Estimated by a model fitted to DFT

ML-estimated HSE06 run on wurtzite AlN (P63mc), Zr in place of one Al atom paired with a Fe atom at an interstitial site (remark: shallow levels aren't counted) finished: +2/+1 thermodynamic level (from VBM) = 2.54 eV
ML-estimated r2SCAN run on HfSiO4, -2 state of Ar_i, zircon-type finished: long-range migration barrier = 0.62 eV
ML-HSE06 run on rutile SnO2, Ga_Sn-Mg_Sn complex (remark: shallow levels aren't counted) finished: ε(-1/-2) measured down from the conduction band edge = 1.28 eV
estimated HSE06 run on zinc-blende ZnSe, interstitial F atom directly beside the N-on-Se substitution finished: complex binding energy, N_Se(-1) + F_i(+1) → N_Se–F_i(0) = 1.31 eV
ML-predicted HSE06 run on zinc-blende SiGe (F-43m), substitutional Pd on the Si site paired with the Sn_Ge substitutional defect at nearest-neighbour distance, an ordered alloy finished: binding energy (attraction positive) for Pd_Si(+1) + Sn_Ge(0) → Pd_Si–Sn_Ge(+1) = 0.22 eV
ML-estimated HSE06 run on wurtzite GaN, complex of substitutional F on the N sublattice and substitutional P on the Ga sublattice finished: complex binding energy for total charge +4 = -1.99 eV
ML-predicted HSE06 run on wurtzite ZnO (P63mc), Cl_i defect and a single Ta atom replacing Zn side by side finished: complex binding energy for total charge +3 = -0.89 eV
surrogate HSE06 run on orthorhombic Si2N2O, Na on Si's site next to interstitial Cu (remark: shallow levels aren't counted) finished: 0/-1 level, VBM-referenced = 1.91 eV
surrogate HSE06 run on 3C-SiC, B on C's site next to interstitial Cr finished: binding energy of the neutral pair = 2.58 eV
estimated HSE06 run on cuprite Cu2O, S_O-Ni_i pair finished: binding energy of the pair in charge state +2 = 0.14 eV
surrogate r2SCAN run on rhombohedral YOF, Ti in interstitial configuration with charge 0 finished: rate-limiting migration barrier = 1.6 eV
surrogate HSE06 run on monoclinic ZrO2, Nb on Zr's site next to Ni on Zr's site (remark: shallow levels aren't counted) finished: thermodynamic charge transition level (0/-1) from the valence band = 1.46 eV
estimated DFT-HSE06 run on wurtzite BeO (P63mc), N on O's site next to interstitial vanadium (V, which isn't a vacancy) (remark: shallow levels aren't counted) finished: (0/-1) CTL below the CBM = 1.52 eV
ML-predicted r2SCAN run on α-Al2O3, Ta(i) [+1] finished: energy barrier for diffusion (excluding formation) = 2.7 eV
estimated r2SCAN run on Si (Fd-3m), Be_i(0), diamond-cubic finished: migration barrier = 0.64 eV
surrogate HSE06 run on quartz-type GeO2, Zr_Ge-Cl_i pair (remark: shallow levels aren't counted) finished: transition level above valence band (0/-1) = 3.52 eV